Surrogate-model predictions.

formula; space group; functional; rigidity modulus [GPa]
Ca5O15Ta4; P-3c1, No. 165; ML-r2SCAN; 78
Cd4Se3Te9Zn8; P6322, No. 182; ML-r2SCAN+rVV10; 21
Cu9Sn12Hg3PdAu3; R-3; ML-r2SCAN+rVV10; 27
FeLiSi2; Fm-3m, No. 225; ML-r2SCAN; 72
IrLi7; P-1, No. 2; ML-r2SCAN; 9
Li8Mn3Ti4O15; P2/m; ML-r2SCAN+U; 69
Al3Cu2InVZr2; Amm2, No. 38; ML-r2SCAN; 73
C2LiMgNi2O3Ta; P63mc, No. 186; ML-r2SCAN; 83
Au3Ga; Cmce, No. 64; ML-r2SCAN; 21
CdV2O6; Pbcn; ML-r2SCAN+U; 51
Mo12Zn9Sn2Ge; Cm; ML-r2SCAN; 83
Ni4PtZn; Cmmm, No. 65; ML-r2SCAN; 85